Approximate values from a learned model for known or invented materials:

- trigonal MgNb$_2$O$_6$ (magnesium niobate) [P321]: ML-r2SCAN electronic permittivity 5.2
- monoclinic Cs$_2$BSe$_2$S [C2/m]: ML-r2SCAN+rVV10 hole mass 2.0 m_e
- TaAl$_3$/Cd$_2$SeTe (001): ML-r2SCAN interface energy 1.1 J/m²
- amorphous B82Y18 oxide: ML-r2SCAN+rVV10 (remark: a learned potential made the glass) Young's modulus 61 GPa
- Cs2KUCl6 [Fm-3m]: ML-r2SCAN+U+rVV10 hole mass 16 m_e
- monoclinic Bi$_4$Fe$_2$O$_9$ (001) [Pc], from the bulk band edges: ML-r2SCAN+U ionization energy 5.2 eV
- amorphous Al–Ga–Ge–Te–S (13 at.% Al, 7 at.% Ga, 28 at.% Ge, 22 at.% Te and 30 at.% S): ML-r2SCAN+D3 (remark: a learned potential made the glass) estimated gap without tail states 1.5 eV
- SnSeO3 [R-3]: ML-r2SCAN formation energy -1.1 eV per atom
- KBr (100) (Fm$\bar{3}$m)/Ga$_2$O$_3$ (100) (C2/m) junction: ML-r2SCAN+rVV10 (remark: this method failed a lab check) work of separation 0.3 J/m²
- rhombohedral Mn$_7$Co$_2$N$_7$ [R$\bar{3}$m], neutral N vacancy defect, N-rich: ML-r2SCAN formation energy 0.4 eV
- amorphous HfLaYO$_x$ (Hf:La:Y = 50:29:21): ML-r2SCAN (remark: a learned potential made the glass) static dielectric constant 21
- tetragonal LaAg$_2$Si$_2$ [P4/nmm]: ML-r2SCAN shear modulus 47 GPa
- amorphous ZrO$_2$ with an Y$_3$Ta metal gate: ML-r2SCAN (remark: a learned potential made the glass) unrelaxed work of separation 4.5 J/m²
- orthorhombic Zn$_3$CdS$_4$ [Pmn2$_1$]: ML-r2SCAN+rVV10 hole mass 1.0 m_e
- hexagonal Hf$_6$NiSb$_2$ [P$\bar{6}$2m]: ML-r2SCAN phonon-limited resistivity at 300 K 44 μΩ cm
- Na3Sr [Fm-3m]: ML-r2SCAN+rVV10, quasi-harmonic to first order mean linear thermal expansion at 300 K by r2SCAN 37 10⁻⁶/K
- amorphous hafnium silicon aluminum lanthanum oxide (Si/(Hf+Si+Al+La) = 0.09, Al/(Hf+Si+Al+La) = 0.07, La/(Hf+Si+Al+La) = 0.05): ML-r2SCAN with HSE06's shift (remark: a learned potential made the glass; this method failed a lab check) estimated Tauc gap 5.6 eV
- cubic KCo$_2$Te$_4$ [Fd$\bar{3}$m]: ML-r2SCAN formation energy -0.3 eV per atom
- nickel containing dissolved iridium at 550 kelvin: ML-r2SCAN free energy of segregation to grain boundaries -0.2 eV
- In$_{0.8125}$Ga$_{0.1875}$P$_{0.625}$Sb$_{0.375}$/In$_x$Al$_{1-x}$Sb (x = 0.5625) heterostructure, pseudomorphic on InP(001): ML-HSE06+SOC (remark: this method failed a lab check) electron barrier from the first layer into the second 0.5 eV
- orthorhombic SnO$_2$ (tin dioxide) [Pbcn], N on the O site, at the allowed chemical potentials that minimize its formation energy: ML-r2SCAN with HSE06 band edges (remark: further charges may be stable) formation energy with Fermi level in mid gap 2.6 eV
- Ca4VNi4P7O28 [Cm]: ML-r2SCAN+U hole mass 10 m_e
- monolayer SnSe2 on ZrN(100): ML-r2SCAN+rVV10 unrelaxed work of separation 2.4 J/m²
- triclinic C$_{12}$H$_{11}$Cl$_2$HgNOS [P$\bar{1}$], P on the S site, at the allowed chemical potentials that minimize its formation energy: ML-r2SCAN with HSE06 band edges (remark: further charges may be stable) formation energy with Fermi level in mid gap 3.4 eV
- LaZnNb2O7Br [P4/mmm]: ML-r2SCAN shear modulus 51 GPa
- amorphous indium titanium tantalum oxide (Ti/(In+Ti+Ta) = 0.11, Ta/(In+Ti+Ta) = 0.03): ML-r2SCAN+rVV10 (remark: a learned potential made the glass) density 6.7 g/cm³
- orthorhombic Ra$_3$MnZn$_2$As$_3$F$_3$ [Pmm2]: ML-r2SCAN+rVV10 estimated band gap 0.6 eV
- Rb3F2Cl [P-3m1]: ML-r2SCAN+rVV10 hole mass 8 m_e
- AgIrSe₆Sr₂ [P1, no. 1]: ML-r2SCAN electron effective mass 0.9 electron masses
- N₆PuY₅ [C2/m, no. 12]: ML-r2SCAN bulk modulus 167 GPa
- Cu3Ga2 [R-3m], (0001) surface: ML-r2SCAN work function 4.6 eV
- monoclinic Cs$_8$CaSc$_6$GeS$_{16}$ (221) [P2/m]: ML-r2SCAN ionization energy 4.1 eV